Q: What does ML-r2SCAN+rVV10 with HSE06 band edges give for the MgTiO₃(101̄4) [R3̄]/LiZnN(100) [F4̄3m] interface?
A: The valence offset (film less substrate) is -3.6 eV.